Machine-learning estimates, not calculations

| crystal | space group | case | functional | result |
|---|---|---|---|---|
| polar orthorhombic HfO2 | - | As_Hf-Be_Hf complex | ML-predicted HSE06 | binding energy (positive if they attract) (As_Hf(+1) + Be_Hf(-2) → As_Hf–Be_Hf(-1)) 0.88 eV |
| monoclinic Ga2O3 | - | I_O-Li_i complex | ML-predicted HSE06 | binding energy when E_F lies at the conduction band's bottom -0.24 eV |
| diamond-cubic Ge | Fd-3m | extra, interstitial chlorine atom next to an extra, interstitial fluorine atom | surrogate HSE06 | defect-pair binding energy for Cl_i(+1) + F_i(-1) → Cl_i–F_i(0) 0.8 eV |